Task: estimate the ML-r²SCAN+rVV10 result for La3Ni4As4 (space group Immm).
Answer: predicted band gap 0.0 eV

Task: estimate the ML-r²SCAN+rVV10 result for FrTlHgCl6 (space group C2/c).
Answer: predicted band gap 2.5 eV